Surrogate-model predictions

Q: What does ML-estimated r2SCAN+rVV10 give for orthorhombic germanium difluoride (100)/α-SeO2(100)?
A: The work of separation (WoS) is 0.3 J m-2.

Task: estimate the ML-estimated r2SCAN+rVV10 result for cubic ScPt3(111)/trigonal Sb2Te(0001).
Answer: work of separation (WoS) 1.8 J m-2

Task: estimate the ML-estimated r2SCAN+rVV10 result for hexagonal nickel antimonide (10-10)/orthorhombic V2B3(111).
Answer: work of separation (WoS) 1.7 J m-2

Q: What does ML-estimated r2SCAN+rVV10 give for P63/mmc Mg(0001) on Cmcm ZrGe2(021)?
A: The work of separation (WoS) is 1.6 J m-2.

Task: estimate the ML-estimated r2SCAN+rVV10 result for rhombohedral PdCoO2(01-15)/cubic niobium-germanium(100).
Answer: work of separation (WoS) 4.5 J m-2

Task: estimate the ML-estimated r2SCAN+rVV10 result for Pm-3m ZrRh3(111) on I4/mmm In(110).
Answer: work of separation (WoS) 3 J m-2

Task: estimate the ML-estimated r2SCAN+rVV10 result for cubic zirconia(110)/orthorhombic molybdenum trioxide (100).
Answer: work of separation (WoS) 0.7 J m-2

Q: What does ML-estimated r2SCAN+rVV10 give for the molybdenum diboride (01−12)/beryllium(0001) interface (remark: this method has passed no lab check, and failed one on pairs that react)?
A: The interfacial cleavage energy is 3.3 J m-2.